Calculated results with some random noise added

diamond cubic Si, Ge on Si's site next to interstitial Si | approximate HSE06 | energy of the 0/-1 transition above the valence band top 1.38 eV
wurtzite GaN, Si-on-Ga substitution and In at a site normally held by Ga on neighbouring sites | approximate HSE06 | stabilization energy of the pair in In_Ga(0) + Si_Ga(+1) → In_Ga–Si_Ga(+1) 0.09 eV
polar orthorhombic HfO2, Cr interstitial with charge 0, unpaired electrons: 2 | approximate HSE06 (remark: If the spin changes on the way, to 4 unpaired electrons, the barrier in r2SCAN could be as low as 1.75 eV; If the spin changes on the way, to 4 unpaired electrons, the barrier in HSE06 could be as low as 1.60 eV) | migration energy (along [0 0 1]) 2.85 eV
3C-SiC, complex of a single C vacancy and a single Si vacancy at nearest-neighbour separation | approximate HSE06 (remark: v_Si can rearrange into a lower defect) | binding energy (positive if they attract) (v_C(+1) + v_Si(-1) → v_C–v_Si(0)) 3.59 eV
α-Al2O3, substitutional C on the O site paired with the Ga_Al substitutional defect at nearest-neighbour distance | approximate HSE06 (remark: C_O–Ga_Al(+6) may not be converged; C_O(+6) may not be converged) | binding energy (positive if they attract) (C_O(+6) + Ga_Al(0) → C_O–Ga_Al(+6)) 0.11 eV